indium (101) deposited on barium tungstate (101)
functional: ML-r2SCAN+rVV10 with HSE06 band edges
n-type Schottky barrier height: 2.2 eV

ScGaSn2 (P4/mmm, #123)
functional: ML-r2SCAN meta-GGA
plasma frequency ωp: 6.7 eV

Pd3Pt/a-Al2O3 interface
functional: ML-r2SCAN meta-GGA
remark: a learned potential made the glass; this method failed a lab check
effective metal work function: 5.1 eV

Sr2SmAlO5 (Cm, #8)
functional: ML-r2SCAN meta-GGA
shear elastic modulus: 59 GPa

Ce3Tl3Fe2Cu4S6O32 (P-1, #2)
functional: ML-r2SCAN+U
remark: without LO-TO splitting
ω_max(Γ): 1161 cm⁻¹

BaSn2Te2 (P-3m1, #164), (01-11) surface plane
functional: ML-r2SCAN+rVV10
surface energy γ: 0.4 J m-2

P42/mnm tin dioxide (100) with a Fm-3m aluminum (110) overlayer, fit 2
functional: ML-r2SCAN+rVV10 with HSE06 band edges
remark: this method failed a lab check
n-type Schottky barrier height: -0.6 eV

amorphous silicon strontium oxide (Si0.77Sr0.23O1.77)
functional: ML-r2SCAN meta-GGA
remark: a learned potential made the glass
predicted energy gap including band tails: 4.3 eV

P4/nmm LaCuOSe(102) on Fm-3m RbI(100)
functional: ML-r2SCAN+rVV10 with HSE06 band edges
valence band step from RbI to LaCuOSe: 2.3 eV

CsNaCa2H6 (Fm-3m, #225)
functional: ML-r2SCAN meta-GGA
predicted band gap: 3.4 eV

P63/mmc titanium silicon carbide (0001) on a Pnma SrCaGe (001) substrate
functional: ML-r2SCAN+rVV10
remark: this method failed a lab check
ideal work of separation (W_sep): 2.1 J m-2

RbCdO (I4/mmm, #139), neutral O vacancy defect (Vac_O), O-rich
functional: ML-r2SCAN meta-GGA
E_form: 3.4 eV